| formula | space group | system | theory | remark | result |
|---|---|---|---|---|---|
| amorphous As57Ga43 oxynitride with 24% N | - | - | ML-DFT (r2SCAN) | a learned potential made the glass | formation energy -1.69 eV/atom |
| RaSrCuO3 | C2/m | - | ML-DFT (r2SCAN) | - | mean electron effective mass 1.59 m_e |
| MoIr2 | Fd-3m | - | ML-DFT (r2SCAN) | without LO-TO splitting | highest zone-center phonon frequency 223 cm-1 |
| La34Fe2Co9Ag4Pt3 | #115 | - | ML-DFT (r2SCAN) | - | plasma frequency 1.70 eV |
| Zr31RuO64 | P-42m | - | ML-B3LYP | - | predicted band gap 3.22 eV |
| Mo3Cd on amorphous ZrO2 with 2 O/nm² between them | - | - | ML-DFT (r2SCAN) | a learned potential made the glass; this method failed a lab check | effective work function 4.13 eV |
| VIr contact to InGaAs2(110) | - | - | ML-r2SCAN with HSE06 band edges | this method failed a lab check | electron barrier -0.11 eV |
| C7H9ClN4O | #2 | - | ML-r2SCAN+rVV10 | - | hole mass 7.9 m_e |
| glassy Te57Si43 | - | - | ML-r2SCAN+rVV10 | a learned potential made the glass | density 4.18 g/cm³ |
| Rb3ZrF8 | #121 | - | ML-hybrid DFT (HSE06) | - | predicted band gap 1.61 eV |
| 1L-GaTe on a TaN(100) electrode | - | - | ML-r2SCAN+rVV10 with HSE06 band edges | this method failed a lab check | electron barrier 0.47 eV |
| glassy Ge44As35Te21 | - | - | ML-DFT (r2SCAN) | a learned potential made the glass | static dielectric constant 24.7 |
| LiCdAlTe3 | #9 | - | ML-DFT (r2SCAN) | - | shear modulus 14.1 GPa |
| InRuGa3 | #221 | Ga_Ru + Ru_Ga antisite pair, charge: 0 | ML-DFT (r2SCAN) | - | energy to exchange two nearby atoms 2.12 eV |
| Rh4Ga2S9 | #165 | - | ML-HSE06+D3 | - | predicted band gap 1.23 eV |
| Eu2Ge | #140 | - | ML-r2SCAN, quasi-harmonic to first order | - | mean linear thermal expansion at 300 K by r2SCAN 16.4 10⁻⁶/K |
| pyrite-type magnesium difluoride | - | - | ML-hybrid DFT (HSE06) | - | electronic permittivity 2.03 |
| Sr2AlRuO6 | #10 | - | an ML model of an optimally tuned hybrid with spin-orbit coupling | - | predicted band gap 2.33 eV |
| Hf3Si2 contact to diamond(001) | - | - | ML-r2SCAN with HSE06 band edges | this method failed a lab check | electron barrier 3.93 eV |
| Y6Ag2C | #14 | - | ML-DFT (r2SCAN) | - | plasma frequency 1.45 eV |
| glassy SiO2–Bi2O3–HfO2–Ta2O5 (45.4 mol% SiO2, 17.8 mol% Bi2O3, 31.9 mol% HfO2, 4.9 mol% Ta2O5) | - | - | ML-r2SCAN with HSE06's shift | a learned potential made the glass; this method failed a lab check | predicted Tauc gap 4.37 eV |
| NiGaO4 | #83 | - | ML-r2SCAN+U | - | bulk modulus 131 GPa |
| I-4 ZnIn2Te4(100)/R-3m KSmS2(10-14) | - | - | ML-r2SCAN+rVV10 | this method failed a lab check | work of separation 0.19 J/m² |
| InxGa1−xP (x = 0.125)/InP heterojunction on GaAs(001) | - | - | ML-HSE06 with spin–orbit coupling | this method failed a lab check | electron barrier from the first layer into the second -0.30 eV |